Estimates from a network trained on simulations for real and hypothetical materials (not calculations).

[ML-r²SCAN+rVV10] C6H12Ga4O18P6 (P-1): elastic anisotropy index Aᵁ = 1.66
[ML-r²SCAN] Li3SeO4 (P2/c): Young's modulus = 82 GPa
[ML-r²SCAN] LiBaInF6 (P-31c): electron effective mass along the c axis = 0.70 m₀
[ML-r²SCAN+rVV10 shifted to the HSE06 gap] ScSiSe3 (R-3): RI at 589 nm (polarization ⊥ c) = 3.15
[ML-r²SCAN with HSE06's shift] amorphous Si0.66Zr0.17Ca0.17O0.437N0.929 (remark: a learned potential made the glass; this method failed a lab check): refractive index (633 nm) = 2.058
[ML-r²SCAN+rVV10] tetragonal Mn2Au(110) on a cubic LaS(100) substrate: work function difference (Mn2Au minus LaS) = 2.64 eV
[ML-r²SCAN] ordered Ta2Ga2.5Al0.5 (P4/m): reflectance at 550 nm = 51.0 %
[ML-r²SCAN] Pt9Mg2In (P4/mmm): D(EF) with spin-orbit interaction = 0.82 per eV per atom
[ML-r²SCAN shifted to the HSE06 gap] AcAs2 (Cc): theoretical maximum power conversion efficiency of a 0.5 μm thick solar cell from direct absorption = 23.1 %
[ML-r²SCAN] Li3YAs2 (P-3m1): Young's modulus = 115 GPa
[ML-r²SCAN shifted to the HSE06 gap] Nd2Mn3Tl3Cr12S28 (I-4m2): 589 nm absorption coefficient due to k-conserving transitions = 6.6 per μm
[ML-r²SCAN] Mn3FeCa4 (Pm): Debye sound velocity vD = 2.75 km/s
[ML-r²SCAN+rVV10] BaCuV2O7 (Pnma): cohesive energy (E_coh) = 5.80 eV atom⁻¹
[ML-r²SCAN] Ca2Mn6NbAl3Ge4Ir9 (P4/mmm): reflectance at 650 nm = 50.3 %
[ML-r²SCAN+U] NaY2O4 (P21/m): elastic anisotropy index Aᵁ = 3.3
[ML-r²SCAN] PrIr2O6 (Cm) (remark: 4f moments left out): largest atom-resolved magnetic moment = 0.49 μ_B